- film of Nb3Au (111) on ferroelectric orthorhombic HfO2 (110): ML-r2SCAN+rVV10 with HSE06 band edges (remark: this method failed a lab check) Schottky barrier to the conduction band 1.7 eV
- P42/mnm TaO2(110) on Fm-3m ZrO2(111): ML-r2SCAN+rVV10 with HSE06 band edges (remark: this method failed a lab check) Schottky barrier to the conduction band 0.7 eV
- P6/mmm SrPd5(0001) on I-43d Th3P4(100): ML-r2SCAN+rVV10 with HSE06 band edges (remark: this method failed a lab check) Schottky barrier to the conduction band 0.0 eV
- film of Co2FeAl (111) on SiO2 (100) (P41212): ML-r2SCAN+rVV10 with HSE06 band edges (remark: this method failed a lab check) Schottky barrier to the conduction band 3.3 eV